Estimates for ideal, clean interfaces

Compound	Method	Remark	Work of separation [J/m²]
film of L21 Co2FeAl(110) on hexagonal Nb3Se4(10-10)	ML-r2SCAN+rVV10	-	1.9
film of rhombohedral RbHoSe2(10-14) on rhombohedral Al2O3(0001)	ML-r2SCAN+rVV10	-	1.18
film of tetragonal Sn(100) on cubic ZnSe(100)	ML-r2SCAN+rVV10	this method failed a lab check: work of separation	0.52
Fe(110) on ZrO2(110) (polar orthorhombic hafnia structure)	ML-r2SCAN+rVV10	this method failed a lab check: a work of adhesion's change between two substrates	2.13
film of orthorhombic CrB(010) on orthorhombic YGe3(001)	ML-r2SCAN+rVV10	-	3.83
film of bcc W(110) on cubic Rb2PtCl6(110)	ML-r2SCAN+rVV10	this method failed a lab check: work of separation	1.1
I4/mmm Rb2HgO2(101) on C2/c GdNbO4(110)	ML-r2SCAN+rVV10	-	0.87
film of cubic TbHg(100) on cubic PdCu3(111)	ML-r2SCAN+rVV10	-	3.06